Machine-learning estimates, not calculations

Task: estimate the ML-estimated HSE06 result for Si on Hf's site next to interstitial Ni in HfSiO4 [I41/amd] (remark: shallow levels aren't counted).
Answer: ε(+/2+) − E_v 2.34 eV

Q: What does estimated HSE06 give for an yttrium-on-gallium substitution paired with a magnesium-on-gallium substitution in β-Ga2O3 [C2/m] (remark: shallow levels aren't counted)?
A: The ε(-/0) − E_v is 0.85 eV.

Q: What does estimated HSE06 give for a scandium-on-gallium substitution paired with a calcium-on-gallium substitution in wurtzite GaN (remark: shallow levels aren't counted)?
A: The ε(-/0) − E_v is 0.52 eV.

Q: What does estimated HSE06 give for a germanium-on-gallium substitution paired with a chlorine-on-arsenic substitution in zinc-blende GaAs (remark: shallow levels aren't counted)?
A: The ε(-/+) − E_v is 1.3 eV.

Q: What does ML-HSE06 give for potassium in an interstitial position paired with a manganese-on-hafnium substitution in ordered Hf0.5Zr0.5O2 [Pc] (alloy in an ordered configuration) (remark: shallow levels aren't counted)?
A: The ε(0/+) − E_v is 1.67 eV.

Task: estimate the ML-estimated HSE06 result for N on O's site next to N on O's site in monoclinic HfO2 [P21/c] (remark: shallow levels aren't counted).
Answer: ε(+/2+) − E_v 2.41 eV

Q: What does ML-estimated HSE06 give for Se on O's site next to a vacancy of Si in α-quartz SiO2 [P3221] (remark: shallow levels aren't counted)?
A: The ε(0/2+) − E_v is 2.72 eV.

Task: estimate the estimated HSE06 result for vanadium in an interstitial position paired with hydrogen in an interstitial position in rutile (TiO2) (remark: shallow levels aren't counted).
Answer: ε(+/2+) − E_v 2.98 eV